All results below come from a machine-learned surrogate that estimates what the named method would give; none is a calculation or measurement. Some random noise has been added.

The binding energy (separated minus paired, all defects neutral) that surrogate HSE06 assigns to Sr at a site normally held by Sn adjacent to substitutional W on the Sn site in SnO is 0.3 eV.
Based on surrogate HSE06, the neutral complex binding energy for a single Cu adatom and the Au adatom on neighbouring sites in monolayer MoS2 is estimated at about 2.2 eV.
Within the surrogate HSE06 approximation, the defect-defect binding energy for a pair of adjacent defects in bulk 2H-MoS2 comprising Sc occupying one Mo site and an extra Zr atom between lattice sites (remark: all defects neutral) takes the value 2.1 eV.
Surrogate HSE06 predicts the pairing energy (isolated neutral defects minus neutral pair, positive if bound) for a defect pair in bixbyite Y2O3 with B on the Y sublattice next to F at a site normally held by O to be 1.4 eV.
Surrogate HSE06 binding energy for Si substituting for Sb directly beside a single Cd atom replacing Ga in zinc-blende GaSb (remark: all defects neutral): 0.4 eV.
Evaluating the binding energy for one Li atom in place of a host Zn atom as a nearest neighbour of the Zn vacancy in zinc-blende ZnS (remark: all defects neutral) with surrogate HSE06 gives about 0.3 eV.
Our surrogate HSE06 estimate of the pair binding energy for bulk 2H-WSe2 with a single W interstitial sitting right next to the Na-on-W substitution (remark: all defects neutral) is 2.1 eV.
Evaluating the binding energy (neutral pair relative to its separate neutral parts, positive if bound) for a single Pt interstitial and Zn at an interstitial site on neighbouring sites in tetragonal SrTiO3 with surrogate HSE06 gives 1.03 eV.
Based on surrogate HSE06, the binding energy (neutral pair relative to its separate neutral parts, positive if bound) for the first-neighbour pair formed by C on the Be sublattice and an extra Ru atom between lattice sites in wurtzite BeO is estimated at 2.73 eV.
We consider a vacancy left by a missing O atom and Be substituting for Si side by side in α-quartz SiO2 (remark: all defects neutral), for which the surrogate HSE06 defect-pair binding energy is 5.3 eV.
What does surrogate HSE06 give for the neutral-pair binding energy of HfO2 (Pca21) with In at a site normally held by Hf sitting right next to Ru on the Hf sublattice? 0.62 eV.
The complex binding energy (sum of the two neutral formation energies minus that of the neutral pair) for the N_O substitutional defect as a nearest neighbour of an interstitial B atom in wurtzite ZnO, according to surrogate HSE06, is 3.26 eV.
As for Mg occupying one Si site paired with interstitial H at nearest-neighbour distance in Si3N4, the binding energy (separated minus paired, all defects neutral) with surrogate HSE06 comes out at about 4.6 eV.
Next is BN (P63/mmc) containing interstitial Al and the Co_i defect as nearest neighbours (remark: all defects neutral), where surrogate HSE06 puts the binding energy at about 3.00 eV.
Using surrogate HSE06, we find that the pairing energy (isolated neutral defects minus neutral pair, positive if bound) for the nearest-neighbour pair of a single N interstitial and a single Pt interstitial in cuprite Cu2O is 3.4 eV.
